Estimates from a network trained on simulations for known or invented materials (not simulated directly).

With ML-r2SCAN+rVV10 with HSE06 band edges, we obtain for Mo3B2(100)/ZnO(0001)A (remark: this method failed a lab check) an electron barrier of 0.13 eV.
Calculations on BaZnSb2O5(01-1) (space group P-1, #2) (from the bulk band edges) with ML-HSE06 yield an ionization potential of 5.74 eV.
With ML-r2SCAN, we obtain for Si3O3N2 (space group Cmc21, #36) (temperature: 300) a mean lattice thermal conductivity with one isotope of each element at 300 K by the Boltzmann equation in r2SCAN of 37 W/(m K).
With ML-G0W0 with spin-orbit coupling, we obtain for Rb3NpPu2S6 (space group C2/m) a predicted band gap of 1.65 eV.
With ML-r2SCAN, we obtain for Zn3Pt on amorphous SiO2 (remark: a learned potential made the glass; this method failed a lab check) an effective work function of 3.93 eV.
With ML-r2SCAN, we obtain for SrLu3AlSiO9 (space group P21/c, #14) a predicted band gap of 4.80 eV.
Calculations on a neutral vacancy on the O sublattice in ZnInFeO4 (space group Cmcm, #63) (O-rich limit) with ML-r2SCAN yield a formation energy of 3.94 eV.
Calculations on BaPtO3 (space group Cmcm, #63) with ML-r2SCAN yield a hole mass of 2.47 m_e.
With ML-GW (G₀W₀@r2SCAN), we obtain for YGaO3 (space group P-62c) a predicted band gap of 5.34 eV.
With ML-r2SCAN, we obtain for K and Rh on each other's sites in K2Rh3Te6 (space group C2/m) (charge: 0) an energy to exchange two nearby atoms of 2.87 eV.
Calculations on Fm-3m K2Se(110) on F-43m BN(110) with ML-r2SCAN+rVV10 (remark: this method failed a lab check) yield a work of separation of 0.56 J/m².
With an ML model of a dielectric-dependent hybrid + SOC, we obtain for the KNbO3/AgNbO3 interface, (001) orientation, at the in-plane lattice constant of YLuO3 (remark: this method failed a lab check) a hole barrier from the first layer into the second of -0.54 eV.
Calculations on Nb3Pt(100) on an AlP(110) substrate with ML-r2SCAN+rVV10 (remark: this method failed a lab check) yield a work of separation of 2.82 J/m².
With ML-r2SCAN, we obtain for Ag2HgSiTe4 (space group P-1) an electronic permittivity of 10.8.
With ML-r2SCAN+rVV10, we obtain for Y12Tl3Sn6Sb3As10(20-21) (space group P63/mmc, #194) a work function of 3.97 eV.
Calculations on the In0.1875Ga0.8125As0.6875P0.3125/AlAs0.1875P0.625Sb0.1875 interface, (001) orientation, at the in-plane lattice constant of Al0.25Ga0.75As with ML-HSE06 + SOC (remark: this method failed a lab check) yield a hole barrier from the first layer into the second of 0.32 eV.
Calculations on ScOsH5 (space group Cmcm) (temperature: 300) with ML-r2SCAN yield a mean lattice thermal conductivity with one isotope of each element at 300 K by the Boltzmann equation in r2SCAN of 8.8 W/(m K).
With ML-r2SCAN, we obtain for Co2Pd (space group P2/m, #10) a shear modulus of 79 GPa.
Calculations on La2GaSi3 (space group Fmmm, #69) with ML-r2SCAN yield a shear modulus of 42.7 GPa.
With ML-r2SCAN+rVV10, we obtain for amorphous Sb0.67Se0.18S0.12Sn0.03 (remark: a learned potential made the glass) a formation energy of -0.02 eV/atom.
With ML-r2SCAN with HSE06's shift, we obtain for amorphous scandium hafnium oxynitride (Hf/(Sc+Hf) = 0.17, N/(N+O) = 0.36) (remark: a learned potential made the glass; this method failed a lab check) a predicted Tauc gap of 3.49 eV.
With ML-r2SCAN+U, we obtain for Pb2NiF6 (space group I4/mmm) an electron effective mass of 0.96 m_e.
With ML-r2SCAN, we obtain for In and Co on each other's sites in La2CoIn8 (space group P4/mmm, #123) (charge: 0) an energy to exchange two nearby atoms of 1.95 eV.
With ML-HSE06 + SOC, we obtain for the In0.75Ga0.25As/Al0.3125Ga0.6875P interface, (110) orientation, at the in-plane lattice constant of Ge (remark: this method failed a lab check) a hole barrier from the first layer into the second of 0.84 eV.